Machine-learning estimates (not first-principles results):

formula & theory & shortest interatomic distance across the interface [Å] \\
\hline
GeO$_2$(110) (P4$_2$/mnm) on top of ZrO$_2$(001) (P4$_2$/nmc) & ML-r²SCAN+rVV10 & 1.84 \\
ThN(111) (Fm$\bar{3}$m) on top of ZrSi$_2$(010) (Cmcm) & ML-r²SCAN+rVV10 & 2.80 \\
CuAu$_3$(111) (Pm$\bar{3}$m) on top of SrGd$_2$O$_4$(001) (Pnma) & ML-r²SCAN+rVV10 & 2.03 \\
LiZn(100) (Fd$\bar{3}$m) on top of Ca$_2$SnO$_4$(010) (Pbam) & ML-r²SCAN+rVV10 & 1.80 \\
ZrS$_2$(0001) (P$\bar{3}$m1) on top of CaSe(100) (Fm$\bar{3}$m) & ML-r²SCAN+rVV10 & 3.21 \\
P42/mnm MnO2(101) on Pbam Ca2SnO4(111) & ML-r²SCAN+rVV10 & 1.87 \\
MgB$_2$(10$\bar{1}$0) (P6/mmm) on top of Si$_3$N$_4$(10$\bar{1}$0) (P31c) & ML-r²SCAN+rVV10 & 1.48 \\
SrCN$_2$(11$\bar{2}$0) (R$\bar{3}$m) on top of Si$_3$N$_4$(10$\bar{1}$0) (P31c) & ML-r²SCAN+rVV10 & 1.72 \\
R-3c LaCuO3(11-20) on Fm-3m LaP(100), fit 2 & ML-r²SCAN+rVV10 & 2.09 \\
NbB(001) (Cmcm) on top of Li$_3$PO$_4$(101) (Pnma) & ML-r²SCAN+rVV10 & 2.13 \\
Pt(100) (Fm$\bar{3}$m) on top of CrSBr(001) (Pmmn) & ML-r²SCAN+rVV10 & 2.52 \\
KYS$_2$(10$\bar{1}$1) (R$\bar{3}$m) on top of BaSe$_3$(100) (P$\bar{4}$2$_1$m) & ML-r²SCAN+rVV10 & 2.71 \\
BaHfN$_2$(001) (P4/nmm) on top of Hf$_2$Ge(211) (I4/mcm) & ML-r²SCAN+rVV10 & 2.11 \\
Cd(10$\bar{1}$0) (P6$_3$/mmc) on top of BaWO$_4$(001) (I4$_1$/a) & ML-r²SCAN+rVV10 & 2.50 \\
MoP(10$\bar{1}$0) (P$\bar{6}$m2) on top of InSe(0001) (P$\bar{6}$m2) & ML-r²SCAN+rVV10 & 3.38 \\
Fm-3m CoSi2(111) on Fm-3m SrO(100) & ML-r²SCAN+rVV10 & 1.71 \\
Gd$_2$Ti$_2$O$_7$(100) (Fd$\bar{3}$m) on top of La$_2$O$_3$(01$\bar{1}$1) (P$\bar{3}$m1) & ML-r²SCAN+rVV10 & 1.92 \\
ZnSe$_2$(100) (Pa$\bar{3}$) on top of SnS$_2$(0001) (P$\bar{3}$m1) & ML-r²SCAN+rVV10 & 3.29 \\
ZrSi(010) (Cmcm) on top of Bi$_2$TeO$_5$(100) (Aem2) & ML-r²SCAN+rVV10 & 1.78 \\
ThGe(100) (Fm$\bar{3}$m) on top of NbN(10$\bar{1}$0) (P$\bar{6}$m2) & ML-r²SCAN+rVV10 & 2.29 \\
Cu$_3$VS$_4$(100) (P$\bar{4}$3m) on top of BAs(110) (F$\bar{4}$3m) & ML-r²SCAN+rVV10 & 2.17 \\
SrBi$_2$Ta$_2$O$_9$(100) (Cmc2$_1$) on top of BaO$_2$(001) (I4/mmm) & ML-r²SCAN+rVV10 & 2.42 \\
P6/mmm YCu5(10-10) on Amm2 BaTiO3(010) & ML-r²SCAN+rVV10 & 2.06 \\
SrNbO$_3$(010) (Pnma) on top of CaTe(100) (Fm$\bar{3}$m) & ML-r²SCAN+rVV10 & 2.40 \\